Source of all values: a machine-learned model estimating the named method's output, not calculations or measurements. Some random noise has been added.

Turning to a vacancy on the Cu sublattice neighboring an interstitial C atom (V_Cu–C_i) in cuprite Cu2O, the ML-predicted HSE06 hybrid DFT binding energy (positive if they attract) (between neutral defects) amounts to 2.0 eV.
The entry for a vacancy of O next to interstitial Nb in theta-Al2O3 (C2/m) records the ML-predicted HSE06 hybrid DFT binding energy (positive if bound) for neutral defects as about 3.7 eV.
Within the ML-predicted r2SCAN meta-GGA approximation, the best-site segregation energy (interface minus semiconductor interior) for an interstitial H atom at the plane of contact between Pt5Ga3 and Si(100) (remark: an idealized interface) takes the value -0.9 eV.
At the ML-predicted r2SCAN+rVV10 level, the relaxed separation work for W(110) in contact with polar orthorhombic hafnia-structured HfO2(210) across an interface containing Cl at a coverage of 1.00 ML (remark: this method failed a lab check: a work of adhesion's change between two substrates) is about 0.7 J/m^2.
Property: interfacial work of separation; system: the Nb(110)/GaN(10-10) stack with O at an areal density of 12.2 nm^-2 between the layers (remark: this method failed its lab check); ML-predicted r2SCAN+rVV10 value: 1.7 J/m^2.
The ML-predicted HSE06 hybrid DFT functional places the overall cluster binding energy (all species neutral, positive when more stable than the fully separated parts) for the vacancy-centred S2PV cluster in diamond-cubic Ge (Fd-3m) at 6.0 eV.
When Al on Ga's site next to interstitial N in β-Ga2O3 (C2/m) is treated with ML-predicted HSE06 hybrid DFT, the binding energy (positive if they attract) (between neutral defects) is 0.82 eV.
In the ML-predicted r2SCAN+rVV10 description of Pd(111) deposited over F at 0.56 monolayer coverage on S-terminated Ti2SC(0001) (remark: this method has passed no lab check, and failed one on pairs that react), the relaxed interfacial work of separation is 0.6 J/m^2.
With exchange and correlation described by ML-predicted r2SCAN meta-GGA, the relaxed film-substrate work of separation for Rh(111) bonded to TiN(001) with 5.6 atoms of N per square nanometre in between (remark: not checked against measurements) is about 0.96 J/m^2.
[ML-predicted r2SCAN+rVV10] The interfacial work of separation (both surfaces relaxed, impurity retained by the one that binds it more strongly) for β-gallia-structured Ga2O3(100) coated with Mo(110), with 1.1e15 F atoms per square centimetre at the boundary (remark: this method failed a lab check: a work of adhesion's change between two substrates) is about 0.5 J/m^2.
When Be substituting for Si at the interface that SiGe(100) forms with LaSi2 (ThSi2 type) (remark: an idealized interface) is treated with ML-predicted r2SCAN meta-GGA, the segregation energy (minimum dopant energy over interface sites minus its energy within the semiconductor) is -0.8 eV.
The work of separation (relaxed separated slabs minus the joined interface, per unit area, with the impurity on its preferred side) that ML-predicted r2SCAN meta-GGA assigns to Zn(0001) deposited over Cl at 2.8 atoms per nm² on C49-structured TiSi2(001) (remark: not checked against measurements) is 0.7 J/m^2.
The short answer is that the ML-predicted r2SCAN meta-GGA dopant segregation energy (positive if the dopant prefers the semiconductor interior to every interface site) for interstitial H in the interfacial region of Ni2Si/Ge(110) (remark: an idealized interface) is -1.00 eV.
With exchange and correlation described by ML-predicted HSE06 hybrid DFT, the binding energy for neutral pair from neutral constituents (positive if bound) for a pair made of a tellurium-on-oxygen substitution and a gold-on-aluminum substitution (Te(O)–Au(Al)) in θ-Al₂O₃ is 2.1 eV.
Result for the S vacancy and an extra Cu atom on the monolayer on neighbouring sites in single-layer WS2 (remark: all defects neutral), ML-predicted HSE06 hybrid DFT level, pair binding energy: 2.6 eV.
